# Approximate values from a learned model for materials that may not exist (not first-principles results)

Within ML-r2SCAN, the (001) surface of Sc2ZrO4 (I4/mmm) is found to have a workfunction of 2.9 eV.
the cubic Pd3Cu2S(100) surface (P4132) was studied in ML-r2SCAN, where its workfunction equals 4.9 eV.